{"compound": "YNiRuO6", "space_group": "C2/c, No. 15", "method": "ML-r2SCAN+U", "remark": "without LO-TO splitting", "highest Γ-point phonon frequency [cm^-1]": 715}
{"compound": "SrTiSi2O7", "space_group": "Cmcm, No. 63", "method": "ML-DFT (r2SCAN)", "remark": "without LO-TO splitting", "highest Γ-point phonon frequency [cm^-1]": 1142}
{"compound": "Mn9AlB2As9", "space_group": "R3m, No. 160", "method": "ML-DFT (r2SCAN)", "remark": "without LO-TO splitting", "highest Γ-point phonon frequency [cm^-1]": 610}
{"compound": "K9NbTeO10", "space_group": "R3, No. 146", "method": "ML-hybrid DFT (HSE06)", "remark": "without LO-TO splitting", "highest Γ-point phonon frequency [cm^-1]": 710}
{"compound": "Ca3MgIn2SnN6", "space_group": "P-1, No. 2", "method": "ML-DFT (r2SCAN)", "remark": "without LO-TO splitting", "highest Γ-point phonon frequency [cm^-1]": 640}
{"compound": "Sr8TaTi3Mn4O21", "space_group": "C2/m, No. 12", "method": "ML-r2SCAN+U", "remark": "without LO-TO splitting", "highest Γ-point phonon frequency [cm^-1]": 809}
{"compound": "PbCrNF4", "space_group": "P-1, No. 2", "method": "ML-r2SCAN+U", "remark": "without LO-TO splitting", "highest Γ-point phonon frequency [cm^-1]": 1017}
{"compound": "Ca4Ti3O10", "space_group": "I4/mmm, No. 139", "method": "ML-DFT (r2SCAN)", "remark": "without LO-TO splitting", "highest Γ-point phonon frequency [cm^-1]": 783}
{"compound": "YGe3N5", "space_group": "P2_1/c, No. 14", "method": "ML-DFT (r2SCAN)", "remark": "without LO-TO splitting", "highest Γ-point phonon frequency [cm^-1]": 955}
{"compound": "Ni3ZnC", "space_group": "R-3m, No. 166", "method": "ML-DFT (r2SCAN)", "remark": "without LO-TO splitting", "highest Γ-point phonon frequency [cm^-1]": 709}
{"compound": "Er6BeTl2Hg3Te8", "space_group": "R-3m, No. 166", "method": "ML-r2SCAN+rVV10", "remark": "without LO-TO splitting", "highest Γ-point phonon frequency [cm^-1]": 376}
{"compound": "HfNb2Mo2", "space_group": "Cmcm", "method": "ML-DFT (r2SCAN)", "remark": "without LO-TO splitting", "highest Γ-point phonon frequency [cm^-1]": 241}